# Estimates from a network trained on simulations for possibly hypothetical materials

| formula | space group | theory | electron effective mass [m_e] |
|---|---|---|---|
| monoclinic Ra2OsO5(OSr) | Cm | ML-DFT-r2SCAN | 3.2 |